Properties predicted by machine learning for real and hypothetical materials (not simulated directly):

Calculations on Zn on Ga's site in GaAlN2 (space group Pmc21) (in the growth that favours it most) with ML-r2SCAN with HSE06 band edges (remark: further charges may be stable) yield a formation energy for E_F in the middle of the band gap of 1.2 eV.
Calculations on monoclinic Al2Ga2MoO10Ru (space group P21/m) with ML-HSE06 yield a high-frequency dielectric constant ε_∞ of 4.7.
Calculations on tetragonal Mg14NiO16V (space group P4/mmm) with ML-r2SCAN+U (remark: without LO-TO splitting) yield a top zone-centre optical mode of 626 cm-1.
Calculations on amorphous Al56Ta44 oxynitride with 29% N with an ML model of a learned potential yield a ρ of 5.7 g/cm^3.
Calculations on amorphous Hf65Zr25Ti8Al2 oxide with ML-r2SCAN+rVV10 (remark: a learned potential made the glass) yield a ρ of 8.0 g/cm^3.
With ML-r²SCAN, we obtain for tetragonal Al5NbTi2 (space group I4/mmm) an unscreened plasma frequency of 3.7 eV.
Calculations on AuZn deposited on Si(100), with In segregated at the interface with ML-r²SCAN yield an areal energy density of the interface of 0.8 J m-2.
Calculations on the Co3Al/amorphous Al2O3 interface, interfacial oxygen 4.5 nm⁻² with ML-r²SCAN (remark: a learned potential made the glass; this method failed a lab check) yield a metal gate effective work function of 4.7 eV.
With ML-r²SCAN, we obtain for amorphous Ni45Ta50Cu5 (remark: a learned potential made the glass; the modulus is about 15% above a fully relaxed glass's) a modulus of elasticity of 142 GPa.
With ML-r²SCAN, we obtain for the (10-11) hexagonal B2CaCo3 surface (space group P6/mmm) a work function of 3.6 eV.
With ML-HSE06, we obtain for orthorhombic Cr2O6Pt (space group Pnnm) an estimated band gap of 0.7 eV.
Calculations on monoclinic CuSr (space group C2/m) with ML-r2SCAN+rVV10 yield a shear modulus of 13 GPa.